# ML estimates for materials that may not exist

ML-r²SCAN run on AuMn on amorphous SiO2 (remark: a learned potential made the glass; this method failed a lab check) finished: WF_eff = 4.52 eV
ML-r²SCAN run on crystalline AlHf on amorphous HfO2 with 7 O/nm² between them (remark: a learned potential made the glass; this method failed a lab check) finished: WF_eff = 3.52 eV
ML-r²SCAN run on crystalline RhPbC2 gate electrode on a-HfO2 (remark: a learned potential made the glass; this method failed a lab check) finished: WF_eff = 4.24 eV
ML-r²SCAN run on Hf3Ni on amorphous HfO2 (remark: a learned potential made the glass; this method failed a lab check) finished: WF_eff = 3.48 eV
ML-r²SCAN run on crystalline Au3ZrN4 on amorphous HfO2 (remark: a learned potential made the glass; this method failed a lab check) finished: WF_eff = 4.35 eV
ML-r²SCAN run on Nb3Ru gate electrode on a-Al2O3 (remark: a learned potential made the glass; this method failed a lab check) finished: WF_eff = 3.91 eV
ML-r²SCAN run on AlPd gate electrode on a-ZrO2, interfacial oxygen 2 nm⁻² (remark: a learned potential made the glass; this method failed a lab check) finished: WF_eff = 3.96 eV
ML-r²SCAN run on crystalline Cu gate electrode on a-ZrO2 (remark: a learned potential made the glass; this method failed a lab check) finished: WF_eff = 4.18 eV
ML-r²SCAN run on Pt3Hf gate electrode on a-HfSiO4 (remark: a learned potential made the glass; this method failed a lab check) finished: WF_eff = 4.84 eV
ML-r²SCAN run on MoOs on amorphous HfO2 (remark: a learned potential made the glass; this method failed a lab check) finished: WF_eff = 4.03 eV
ML-r²SCAN run on Co3Zr on amorphous HfSiO4 with 4.5 O/nm² between them (remark: a learned potential made the glass; this method failed a lab check) finished: WF_eff = 4.41 eV
ML-r²SCAN run on Si3La gate electrode on a-Al2O3 (remark: a learned potential made the glass; this method failed a lab check) finished: WF_eff = 3.54 eV
ML-r²SCAN run on Nb3Mg gate electrode on a-Al2O3 (remark: a learned potential made the glass; this method failed a lab check) finished: WF_eff = 3.47 eV
ML-r²SCAN run on Zr3Cd on amorphous ZrO2 (remark: a learned potential made the glass; this method failed a lab check) finished: WF_eff = 3.69 eV
ML-r²SCAN run on crystalline NbInN2 gate electrode on a-ZrO2, interfacial oxygen 4.5 nm⁻² (remark: a learned potential made the glass; this method failed a lab check) finished: WF_eff = 4.60 eV
ML-r²SCAN run on NiCr on amorphous ZrO2 with 4.5 O/nm² between them (remark: a learned potential made the glass; this method failed a lab check) finished: WF_eff = 4.54 eV
ML-r²SCAN run on largely disordered AuSr on amorphous Al2O3 with 2 O/nm² between them (remark: a learned potential made the glass; this method failed a lab check) finished: WF_eff = 3.32 eV
ML-r²SCAN run on VNb gate electrode on a-HfO2 (remark: a learned potential made the glass; this method failed a lab check) finished: WF_eff = 3.72 eV
ML-r²SCAN run on Sr3Hf gate electrode on a-Al2O3 (remark: a learned potential made the glass; this method failed a lab check) finished: WF_eff = 3.28 eV
ML-r²SCAN run on crystalline TaZn on amorphous HfO2 (remark: a learned potential made the glass; this method failed a lab check) finished: WF_eff = 3.79 eV
ML-r²SCAN run on crystalline Bi3W on amorphous Al2O3 (remark: a learned potential made the glass; this method failed a lab check) finished: WF_eff = 4.27 eV
ML-r²SCAN run on LaSr gate electrode on a-ZrO2 (remark: a learned potential made the glass; this method failed a lab check) finished: WF_eff = 3.55 eV
ML-r²SCAN run on crystalline Mo3LaN4 on amorphous Al2O3 (remark: a learned potential made the glass; this method failed a lab check) finished: WF_eff = 3.48 eV
ML-r²SCAN run on V3Si gate electrode on a-ZrO2, interfacial oxygen 4.5 nm⁻² (remark: a learned potential made the glass; this method failed a lab check) finished: WF_eff = 4.09 eV